{"formula": "largely disordered Y3Mo on a hafnium oxide substrate", "xc": "ML-DFT-r2SCAN", "remark": "a learned potential made the glass", "unrelaxed work of separation [J/m²]": 4.11}